Estimated by a model fitted to DFT

Crystal & Space group & Case & Method & Result \\
\hline
zinc-blende InP & F-43m, No. 216 & defect pair of Cd on the In site and a Li interstitial & ML-estimated hybrid DFT (HSE06) & complex binding energy (neutral defects, positive means attraction) 1.78 eV \\
4H-SiC & P63mc, No. 186 & defect pair of Be on the Si site and F on the Si site & ML-estimated hybrid DFT (HSE06) & complex binding energy (Fermi energy at mid-gap, positive means attraction) 1.64 eV \\
diamond cubic Si & - & defect pair of a substitutional Ag atom and a substitutional Pd atom & ML-predicted hybrid DFT (HSE06) & complex binding energy (Fermi energy at the conduction band edge, positive means attraction) 1.44 eV \\
wurtzite GaN & P63mc, No. 186 & defect pair of Cd on the Ga site and a vanadium interstitial & ML-estimated hybrid DFT (HSE06) & complex binding energy (Fermi energy at mid-gap, positive means attraction) 1.6 eV \\
zircon-type HfSiO4 & - & defect pair of Ni on the Si site and Zr on the Si site & ML-predicted hybrid DFT (HSE06) & complex binding energy (Ni(Si)′′ + Zr(Si)× ⇌ (Ni(Si)–Zr(Si))′′, positive means attraction) 0.17 eV \\
alpha-quartz SiO2 & P3221, No. 154 & defect pair of Ga on the Si site and Li on the Si site & estimated hybrid DFT (HSE06) & complex binding energy (Ga(Si)′ + Li(Si)′′′ ⇌ (Ga(Si)–Li(Si))′′′′, positive means attraction) -2.31 eV \\
alpha-Al2O3 & R-3c & Se on O's site next to Si on Al's site & ML-predicted hybrid DFT (HSE06) & complex binding energy (Se(O)× + Si(Al)′ ⇌ (Se(O)–Si(Al))′, positive means attraction) 1.05 eV \\
zinc-blende ZnS & F-43m, No. 216 & defect pair of Mg on the Zn site and a Zn-on-S antisite & surrogate hybrid DFT (HSE06) & complex binding energy (Fermi energy at the conduction band edge, positive means attraction) 0.07 eV \\
h-BN & - & defect pair of La on the B site and a H interstitial & ML-estimated hybrid DFT (HSE06) & complex binding energy (La(B)× + H(i)• ⇌ (La(B)–H(i))•, positive means attraction) 2.18 eV \\
2H-AlN & - & defect pair of Ta on the Al site and Ta on the Al site & ML-hybrid DFT (HSE06) & complex binding energy (Ta(Al)′ + Ta(Al)× ⇌ (Ta(Al)–Ta(Al))′, positive means attraction) 1.74 eV \\
monoclinic HfO2 & - & defect pair of Na on the Hf site and a K interstitial & estimated hybrid DFT (HSE06) & complex binding energy (Na(Hf)× + K(i)• ⇌ (Na(Hf)–K(i))•, positive means attraction) 0.71 eV \\
zinc-blende GaAs & F-43m, No. 216 & defect pair of Sc on the Ga site and Zr on the Ga site & ML-estimated hybrid DFT (HSE06) & complex binding energy (neutral defects, positive means attraction) 0.03 eV \\
rutile GeO2 & P42/mnm & As on O's site next to Ga on O's site & ML-estimated hybrid DFT (HSE06) & complex binding energy (As(O)× + Ga(O)× ⇌ (As(O)–Ga(O))×, positive means attraction) 2.22 eV \\
InGaZnO4 & P2/m, No. 10 & defect pair of Be on the Zn site and Nb on the In site, ordered mixed crystal & ML-hybrid DFT (HSE06) & complex binding energy (Be(Zn)× + Nb(In)•• ⇌ (Be(Zn)–Nb(In))••, positive means attraction) 0.12 eV \\
C & Fd-3m, No. 227 & defect pair of a substitutional N atom and a Na interstitial & ML-estimated hybrid DFT (HSE06) & complex binding energy (neutral defects, positive means attraction) 3.41 eV \\
beta-Si3N4 & - & defect pair of Ga on the Si site and Re on the Si site & estimated hybrid DFT (HSE06) & complex binding energy (Ga(Si)′ + Re(Si)× ⇌ (Ga(Si)–Re(Si))′, positive means attraction) 0.05 eV \\